Surrogate-model predictions

Pm-3m YPd3(110) grown on Fm-3m HfN(100)
functional: estimated r2SCAN+rVV10
interface separation energy: 2.91 J/m^2

Pbam Ru5Si3(110) grown on Cmcm Pd3Te2(010)
functional: estimated r2SCAN+rVV10
interface separation energy: 2.99 J/m^2

I4/mcm Ba3TiS5(001) grown on P4/nmm PrOBr(001)
functional: estimated r2SCAN+rVV10
interface separation energy: 0.53 J/m^2

Cmcm ZrSi2(001) grown on Pnma Ni2Ge(100)
functional: estimated r2SCAN+rVV10
interface separation energy: 3.22 J/m^2

P-3m1 ZrTe2(0001) on P-3m1 MgI2(0001)
functional: estimated r2SCAN+rVV10
remark: this method failed a lab check: work of separation
interface separation energy: 0.23 J/m^2

Ba(110) on HfO2(101) (tetragonal zirconia structure)
functional: estimated r2SCAN+rVV10
remark: this method failed a lab check: a work of adhesion's change between two substrates
work of interfacial separation per unit area: 1.01 J/m^2

Pm-3m Cu3Au(110) grown on I-43d Bi4Si3O12(110)
functional: estimated r2SCAN+rVV10
remark: this method failed a lab check: work of separation
interface separation energy: 1.01 J/m^2

Im-3m Nb(100) on R-3m KYS2(10-14)
functional: estimated r2SCAN+rVV10
remark: this method failed a lab check: work of separation
interface separation energy: 1.24 J/m^2

Zn(0001) coating on rock salt-structured VN(110)
functional: estimated r2SCAN+rVV10
remark: this method has passed no lab check, and failed one on pairs that react
work of interfacial separation per unit area: 2.11 J/m^2

C2/m NbSb2(001) grown on P6_3/mmc Tm(0001)
functional: estimated r2SCAN+rVV10
interface separation energy: 3.27 J/m^2

I4/mmm NbGa3(001) grown on C2/m TiO(201)
functional: estimated r2SCAN+rVV10
interface separation energy: 2.27 J/m^2

Pmmn RuB2(001) grown on Pnma Ru2Si(001)
functional: estimated r2SCAN+rVV10
interface separation energy: 4.32 J/m^2

I-43d Cu15Si4(100) grown on Pm-3m Ni3Si(100)
functional: estimated r2SCAN+rVV10
interface separation energy: 4.3 J/m^2

Immm RbO(001) grown on R-3c Al2O3(0001)
functional: estimated r2SCAN+rVV10
interface separation energy: 1.06 J/m^2

Fm-3m Na2Te(110) grown on P-4m2 InGaP2(100) [zincblende (110)]
functional: estimated r2SCAN+rVV10
interface separation energy: 0.54 J/m^2

Fm-3m NaF(100) on I41/amd NbBO4(110)
functional: estimated r2SCAN+rVV10
interface separation energy: 0.22 J/m^2

Fm-3m Rh(111) grown on I4/mmm Gd2BiO2(101)
functional: estimated r2SCAN+rVV10
interface separation energy: 2.27 J/m^2

Pm-3m Pd3Sn(111) grown on R-3m Al4C3(0001)
functional: estimated r2SCAN+rVV10
remark: this method failed a lab check: work of separation
interface separation energy: 1.58 J/m^2

Pm-3m ThTe(110) grown on P2_1/c Ba2TiO4(10-1)
functional: estimated r2SCAN+rVV10
remark: this method failed a lab check: work of separation
interface separation energy: 1.33 J/m^2

Fd-3m NdMg2(111) grown on P4_2/nmc HfO2(101)
functional: estimated r2SCAN+rVV10
remark: this method failed a lab check: work of separation
interface separation energy: 1.53 J/m^2

R-3c TeO3(01-12) grown on P-42_1m AgYTe2(001)
functional: estimated r2SCAN+rVV10
interface separation energy: 2.14 J/m^2

Pm-3m TmMg(110) grown on I-42m Cu2WS4(001)
functional: estimated r2SCAN+rVV10
remark: this method failed a lab check: work of separation
interface separation energy: 1.52 J/m^2

P6/mmm HfB2(10-11) grown on Immm V3B4(001)
functional: estimated r2SCAN+rVV10
interface separation energy: 4.64 J/m^2

P-3m1 ZrTe2(0001) grown on P2_1 Te2O5(100)
functional: estimated r2SCAN+rVV10
remark: this method failed a lab check: work of separation
interface separation energy: 0.25 J/m^2